Approximate values from a learned model for materials that may not exist (not first-principles results):

ML-r2SCAN with HSE06's shift run on amorphous Zr20Te51P29 (remark: a learned potential made the glass; this method failed a lab check) finished: predicted E_Tauc = 0.94 eV